Estimates for ideal, clean interfaces

- R-3m SrCN2(01-12) on P4/nmm SrTiN2(001): ML-r2SCAN+rVV10 work of separation 0.61 J/m²
- Fd-3m YRh2(111)/I4/mcm pentatungsten trisilicide (101) junction: ML-r2SCAN+rVV10 work of separation 4.29 J/m²
- calcium stannate (001) (orthorhombic perovskite structure)–titanium nitride (001) interface: ML-r2SCAN+rVV10 (remark: this method failed a lab check: a work of adhesion's change between two substrates) work of separation 2.03 J/m²
- Pm-3m ruthenium aluminide (100)/Im-3m chromium(111) junction: ML-r2SCAN+rVV10 work of separation 6.25 J/m²
- Fm-3m NdTe(100) on Pnnm OsAs2(101): ML-r2SCAN+rVV10 (remark: this method failed a lab check: work of separation) work of separation 1.83 J/m²
- P63/mmc gallium(II) sulfide (0001)/Fm-3m lithium telluride (111) junction: ML-r2SCAN+rVV10 work of separation 0.24 J/m²
- Im-3m Mo(111) on P-3m1 Nd2O3(0001): ML-r2SCAN+rVV10 (remark: this method failed a lab check: work of separation) work of separation 1.72 J/m²
- Pm-3n Nb3Te(111) on Fm-3m Ni(111): ML-r2SCAN+rVV10 work of separation 3.69 J/m²
- Pm-3m SrTl(110)/I4/mcm barium ditelluride (112) junction: ML-r2SCAN+rVV10 (remark: this method failed a lab check: work of separation) work of separation 1.37 J/m²
- I4/mcm pentamolybdenum trisilicide (110)/I4/mcm Mo5Ge3(110) junction: ML-r2SCAN+rVV10 work of separation 5.4 J/m²
- I4/mcm dimolybdenum boride (001)/R32 nickel subsulfide (10-11) junction: ML-r2SCAN+rVV10 work of separation 3.87 J/m²
- scandium disilicate (110) (thortveitite structure)–strontium(111) interface: ML-r2SCAN+rVV10 (remark: this method failed a lab check: a work of adhesion's change between two substrates) work of separation 0.78 J/m²